Approximate values from a learned model for known or invented materials.

With ML-r2SCAN meta-GGA, we obtain for AgZnInTe3 in Cm a direction-averaged coefficient of linear thermal expansion (CLTE) at 300 K of 7.4 ×10⁻⁶ K⁻¹. With ML-r2SCAN+rVV10, quasi-harmonic to first order, we obtain for Mg2GeO4 in Pnma an average linear CTE at 300 K (r2SCAN) of 9.4 ×10⁻⁶ K⁻¹. With ML-r2SCAN, quasi-harmonic to first order, we obtain for tetragonal AlCuGa in #129 an average linear CTE at 300 K (r2SCAN) of 15.7 ×10⁻⁶ K⁻¹. Calculations on orthorhombic CoSnSr in #62 with ML-r2SCAN meta-GGA yield a direction-averaged coefficient of linear thermal expansion (CLTE) at 300 K of 15.6 ×10⁻⁶ K⁻¹. With ML-r2SCAN, quasi-harmonic to first order, we obtain for Ba8ZnGe2 in C2/m an average linear CTE at 300 K (r2SCAN) of 19.3 ×10⁻⁶ K⁻¹. Calculations on tetragonal IrPtZn6 in #139 with ML-r2SCAN meta-GGA yield a direction-averaged coefficient of linear thermal expansion (CLTE) at 300 K of 14.6 ×10⁻⁶ K⁻¹. Calculations on PuGe3 in Pm-3m with ML-r2SCAN meta-GGA yield a direction-averaged coefficient of linear thermal expansion (CLTE) at 300 K of 18.2 ×10⁻⁶ K⁻¹. With ML-r2SCAN meta-GGA, we obtain for monoclinic Al8B8Co3Hf9 in #8 a direction-averaged coefficient of linear thermal expansion (CLTE) at 300 K of 7.5 ×10⁻⁶ K⁻¹.